Within ML-DFT-r2SCAN, La$_{4}$O$_{4}$S$_{3}$ (space group Amm2) is found to have a m$_{e}$* of 0.52 m_0.